Neural-network predictions for materials that may not exist (not first-principles results)

When PdSi3Zr (space group P2/m) is calculated with ML-r²SCAN (remark: without LO-TO splitting), the highest zone-center phonon is 453 cm-1.
We ran ML-r²SCAN+rVV10 with HSE06 band edges on hexagonal MoC(10-11)/trigonal MgBr2(0001) (remark: this method failed a lab check) and found that its electron barrier is 0.6 eV.
We ran ML-r²SCAN+rVV10 on CdF8HgPd2 (space group P-1) and found that its hole mass is 6 m_e.
We ran ML-r²SCAN on InOF (space group Pbcm) and found that its hole mass is 2.2 m_e.
When amorphous Sb77Si23 oxide is calculated with ML-r²SCAN (remark: a learned potential made the glass), the static dielectric constant is 12.
When InAl7O12 (space group P-1) is calculated with ML-r²SCAN, the electronic permittivity by r2SCAN is 3.2.
When Al4S4Si (space group Cc) is calculated with ML-r²SCAN and r²SCAN+rVV10, the static dielectric constant is 9.
We ran ML-HSE on AlCuN4 (space group P-42c) and found that its electronic permittivity is 4.5.
When glassy Al0.81Hf0.19O1.045N0.367 is calculated with ML-r²SCAN+rVV10 (remark: a learned potential made the glass), the Young's modulus is 173 GPa.
When melt-quenched amorphous Fe46Co40Zr14 is calculated with ML-r²SCAN (remark: a learned potential made the glass), the density is 7.9 g/cm³.
When the (101) facet of DyPtSi (space group Pnma) is calculated with ML-r²SCAN, the surface energy is 1.3 J/m2.
When Bi8Co4Sr (space group I4/mmm) is calculated with ML-r²SCAN, the formation energy is 0.1 eV/atom.
We ran ML-r²SCAN with hybrid band edges on an amorphous B0.7Lu0.3O1.5/single-layer WS2 stack (remark: a learned potential made the glass; this method failed a lab check) and found that its electron barrier is 2.7 eV.
When two-layer Re3Te4Cl is calculated with ML-r²SCAN+rVV10 (remark: this method failed a lab check), the work of separation is 0.34 J/m².
We ran ML-RPBE on the (001) facet of Cu47PdSi6 (space group P1) and found that its adsorption energy of O by RPBE is 0.3 eV.
We ran ML-r²SCAN on the (010) facet of C2K3O6 (space group Pnnm) and found that its surface energy is 0.2 J/m2.